Estimates, from a fitted model

For each compound: ML-estimated thermal conductivity [W/(m K)]; ML-estimated mean atomic volume [Å³]; ML-estimated formation enthalpy [eV/atom]; ML-estimated bulk modulus B [GPa]; ML-estimated rigidity modulus [GPa]
tetragonal NdO₈P₂Tb (I4₁/amd) = 4.9 12.48 -3.4 132 58
gallium monoxide (GaO) = 20 14.67 -2.0 95 38.1
Ge₂SnSr₂ = 11 27.6 -0.61 42.8 24.5
GeZn₂ = 21 17.98 -0.04 71 36.2
ErPtSb = 3.2 22.9 -1.3 124 57
GeSe4Zn2 = 2.7 23.8 -0.64 44.7 24.8
Zn0.3Cd0.7GeAs2 (I-42d) = 3.9 24.1 -0.15 70 32.5
tetragonal Zn₀.₉₂Cd₀.₀₈SiAs₂ (I4̄2d) = 9 21.6 -0.24 75 43.1